Surrogate-model predictions

alpha-quartz SiO2, Al_Si–Be_i pair / ML-predicted HSE06 (remark: shallow levels aren't counted) / (+/−) CTL above the VBM 6.19 eV
4H-SiC in P63mc, no. 186, Cu_i–H_i pair / surrogate HSE06 (remark: shallow levels aren't counted) / (2+/0) CTL above the VBM 1.14 eV
θ-Al2O3 in C2/m, vacancy of Al next to a vacancy of Al / surrogate HSE06 / binding energy Eb for (V_Al–V_Al)^3- formed from V_Al^2- + V_Al^- (positive = bound) 0.08 eV
ferroelectric orthorhombic HfO2, Lu_Hf–Y_Hf pair / ML-predicted HSE06 (remark: shallow levels aren't counted) / (+/0) CTL below the CBM 5.6 eV
zircon-type HfSiO4, Na_Si–Si_i pair / estimated HSE06 / binding energy Eb for (Na_Si–Si_i)^- formed from Na_Si^3- + Si_i^2+ (positive = bound) 3.89 eV
tetragonal SrTiO3, As_Ti–C_i pair / estimated HSE06 (remark: shallow levels aren't counted) / (+/0) CTL above the VBM 2.91 eV
beta-Ga2O3 in C2/m, no. 12, Mo_Ga–Si_Ga pair / estimated HSE06 (remark: shallow levels aren't counted) / (2+/+) CTL above the VBM 2.81 eV
CuAu-I ordered In0.5Ga0.5As in P-4m2, no. 115, Cu_In–V_Ga pair, ordered alloy phase / surrogate HSE06 / binding energy Eb for neutral pair from neutral constituents (positive = bound) 0.64 eV